# Surrogate-model predictions

With an ML model of a learned potential, we obtain for amorphous As64Y28Se8 oxide a density of 4.02 g/cm³.